Surrogate-model predictions

{"formula": "4H-SiC", "sg": "P6_3mc, No. 186", "case": "Ga-on-Si substitution complexed with an interstitial vanadium atom", "xc": "surrogate HSE06 hybrid DFT", "complex binding energy for neutral defects (positive means attraction) [eV]": 2.93}
{"formula": "monoclinic HfO2", "sg": "P21/c", "case": "Nb on Hf's site next to Ta on Hf's site", "xc": "estimated HSE06 hybrid DFT", "complex binding energy for Fermi level at the conduction band minimum (positive means attraction) [eV]": -0.07}
{"formula": "alpha-quartz SiO2", "sg": "P3221", "case": "C on O's site next to interstitial Fe", "xc": "ML-estimated HSE06 hybrid DFT", "remark": "shallow levels aren't counted", "charge-state transition level (0/-) under the CBM [eV]": 2.15}
{"formula": "GeO2", "sg": "P4_2/mnm, No. 136", "case": "diffusion of the Fe_Ge-V_Ge complex, rutile, 5- charge state", "xc": "surrogate HSE06 hybrid DFT", "migration barrier [eV]": 2.44}